Machine-learning estimates for real and hypothetical materials.

With ML-r2SCAN, we obtain for a (001)-oriented surface of Mg32O31 (space group P2/m) an E_ads(F) from r2SCAN of -2.26 eV.
With ML-r2SCAN+rVV10, we obtain for P63/mmc Zr(0001) on Pnma NiSi(011) (remark: this method failed a lab check) an interfacial work of separation of 4.03 J/m².
With ML-r2SCAN+rVV10, we obtain for Hf(0001)/α-cristobalite-type SiO2(101) (remark: this method failed a lab check) an interfacial work of separation of 0.64 J/m².
Calculations on the YS/ZnO(000-1) metal-semiconductor junction with ML-r2SCAN with HSE06 band edges (remark: this method failed a lab check) yield an electron injection barrier of 0.14 eV.
With ML-r2SCAN+rVV10, we obtain for a (010)-oriented surface of C2Se3 (space group P2_1/c) an ionization potential of 5.43 eV.
With ML-r2SCAN, we obtain for Zr3CsON3 (space group Pmn2_1) (remark: without LO-TO splitting) a highest Γ-point phonon frequency of 675 cm-1.
With ML-PBEsol, we obtain for TaRh6Sn (space group P4/mmm) a K_0 of 261 GPa.
Calculations on Ge covered by Hf0.6Ta0.4O1.34N0.57 with ML-r2SCAN with hybrid band edges (remark: a learned potential made the glass; this method failed a lab check) yield a conduction band offset ΔE_c (positive if lower in Ge) of 1.46 eV.
With ML-r2SCAN+rVV10, we obtain for melt-quenched amorphous Ge–Sb–Te–S (17 at.% Ge, 9 at.% Sb, 26 at.% Te and 48 at.% S) (remark: a learned potential made the glass) a volumetric mass density of 3.94 g/cm³.
Calculations on amorphous Ti39Nb28N22Zr11 oxide with ML-r2SCAN with HSE06's shift (remark: a learned potential made the glass; this method failed a lab check) yield a predicted E_g (Tauc) of 3.94 eV.
Calculations on Nd3SnCrO7 (space group P63) with ML-r2SCAN and HSE06 yield a high-frequency dielectric constant of 4.64.
Calculations on the CaPb3/AlN(000-1) metal-semiconductor junction with ML-r2SCAN with HSE06 band edges (remark: this method failed a lab check) yield an electron injection barrier of 2.81 eV.
Calculations on single-layer MoS2 covered by Mg0.5Hf0.5O0.91N0.39 with ML-r2SCAN with hybrid band edges (remark: a learned potential made the glass; this method failed a lab check) yield a conduction band offset ΔE_c (positive if lower in MoS2) of 2.50 eV.
With ML-r2SCAN with HSE06 band edges, we obtain for Si on B's site in Sr7Hf(BO3)6 (space group R-3) (in the growth that favours it most) (remark: further charges may be stable) a defect formation energy with E_F halfway between the VBM and CBM of 0.69 eV.
Calculations on ordered Li6Mg0.5Zn0.5O4 (space group P2/c) with ML-r2SCAN yield a predicted energy band gap of 4.69 eV.
Calculations on an In0.125Al0.6875Ga0.1875As0.5625P0.4375/GaAs heterostructure, pseudomorphic on Al0.375Ga0.625As(001) with ML-HSE06 + spin-orbit coupling (remark: this method failed a lab check) yield a valence band offset ΔE_v (positive if lower in GaAs) of -0.56 eV.
With ML-r2SCAN, we obtain for Ca3In10Co3Cu3 (space group Pnma) an unscreened plasma frequency of 2.35 eV.
Calculations on MgCaSrSbP (space group Cmc2_1) (at 300 K) with ML-r2SCAN+rVV10 yield a κ_lat without phonon-isotope scattering of 2.81 W/(m·K).
Calculations on the V2PtSe6 bilayer with ML-r2SCAN+rVV10 (remark: this method failed a lab check) yield a work of adhesion of 0.368 J/m².
Calculations on amorphous La64Mg36 oxide with ML-r2SCAN with HSE06's shift (remark: a learned potential made the glass; this method failed a lab check) yield a predicted E_g (Tauc) of 4.91 eV.
With ML-HSE06 + spin-orbit coupling, we obtain for Si/Zn0.1875Cd0.8125S on Si0.03125Ge0.96875(001) (remark: this method failed a lab check) a valence band offset ΔE_v (positive if lower in Zn0.1875Cd0.8125S) of 1.28 eV.
With ML-r2SCAN, we obtain for Sr2SiO4 (distrontium silicate) (space group Pnma) a κ_L (avg., isotopically pure, 300 K, r2SCAN-BTE) of 4.2 W/(m·K).
Calculations on a nitrogen-on-sulfur substitution in RuPS (space group P2_1/c) with ML-HSE06 (remark: further charges may be stable) yield an acceptor ionization energy (0/-1) of 0.48 eV.
Calculations on a (111)-oriented surface of RhBi3 (space group Fm-3m) with ML-r2SCAN yield a surface energy γ of 0.35 J/m².